We used a machine-learned model to estimate what the named method would give for every value below; these are not calculations or measurements. Some random noise has been added.

Note on a single Te atom replacing Ge in the interfacial region of amorphous Al2Si2O7/germanium (100) (remark: an idealized interface; a learned potential made the glass): interface segregation energy (referenced to the dopant inside the semiconductor, negative if the best interface site attracts it) with surrogate r²SCAN is -2.5 eV.
In the surrogate HSE06 description of the Cr adatom in the first coordination shell of As on the W sublattice in ML tungsten disulfide, the neutral-pair binding energy is about 5.2 eV.
Method: surrogate HSE06; property: binding energy Eb for neutral pair from neutral constituents (energy cost of separating the pair); structure: the vacancy-Ni pair (V(C)–Niᵢ) in 3C-silicon carbide; value: 3.9 eV.
The surrogate r²SCAN energy of segregation (dopant at the optimal interface site minus dopant in the semiconductor) for an interface between strontium and SiGe (100) containing the Mn_i defect (remark: an idealized interface) is -1.0 eV.
As for the Au-on-W substitution and an extra Li atom on the monolayer in adjacent positions in the ML tungsten diselenide lattice, the pair stabilization energy (energy saved by combining two neutral defects into a neutral complex) with surrogate HSE06 comes out at 1.85 eV.
Estimated pair binding energy (neutral pair from neutral constituents, > 0 is attractive) for the cobalt–carbon complex (Coᵢ–C_Ge) in diamond-cubic germanium (surrogate HSE06): 1.0 eV.
As for the sodium-fluorine pair (Na_i–F_Ge) in Ge, the binding energy (positive if they attract) (between neutral defects) with surrogate HSE06 comes out at 1.7 eV.
Surrogate r²SCAN predicts the impurity-modified work of separation for molybdenum (110) on zircon-type scandium phosphate (100) with 13.2 atoms/nm² of Cl trapped beneath the film (remark: not checked against measurements) to be about 0.0 J/m2.
The predicted interfacial work of separation (both surfaces relaxed, impurity retained by the one that binds it more strongly) for an interface holding 0.42 ML of Cr between copper (001) and fluorite-type calcium fluoride (111) (remark: this method failed a lab check: a work of adhesion's change between two substrates), using surrogate r²SCAN+rVV10, is about 0.7 J/m2.
Q: What is the surrogate r²SCAN segregation energy (final minus initial energy as the dopant leaves the semiconductor interior for the best interface site) for amorphous Ga0.7La0.3O1.5 on silicon (100) with a single Al atom replacing Si at the interface (remark: an idealized interface; a learned potential made the glass)? A: -0.64 eV.
The surrogate HSE06 prediction for the binding energy E_b (neutral pair from neutral constituents, energy released on pairing) of the B-C pair (B_Si–C_i) in zinc blende Si0.5Ge0.5 (long-range-ordered alloy) is 1.9 eV.
Property: relaxed adhesion energy (work per area to split the interface, minimized over which surface keeps the impurity); system: an overlayer of tantalum (110) on FeB-type titanium monoboride (101) with 2.9 atoms/nm² of C at the buried interface (remark: not checked against measurements); surrogate r²SCAN value: 5.0 J/m2.
Surrogate r²SCAN puts the work of separation (relaxed, with the impurity staying on whichever surface gives the lower energy) for an interface holding Cl at 9.1 atoms per nm² between antimony (0001) and fluorite-type cobalt disilicide (111) (remark: not checked against measurements) at 0.1 J/m2.
The surrogate r²SCAN number for the relaxed adhesion energy (work per area to split the interface, minimized over which surface keeps the impurity) of nickel monoaluminide (110) bonded to molybdenum disilicide-type molybdenum disilicide (001) with 13.0 C atoms per square nanometre in between (remark: not checked against measurements) is 0.7 J/m2.
